Within ML-r2SCAN+U, Ca11Fe2O14 (P-3m1, No. 164) is found to have a hole density of states mass of 9.4 m_e.
Within ML-r2SCAN+rVV10, Cs3K2RuBi2 (P-1, No. 2) is found to have a hole density of states mass of 5.0 m_e.
K2LiRh3F12 (Pna21, No. 33) was studied in ML-DFT-r2SCAN, where its hole density of states mass equals 15.7 m_e.
NaSe(PO4)2 (C2/m, No. 12) was studied in ML-r2SCAN+U, where its hole density of states mass equals 7.3 m_e.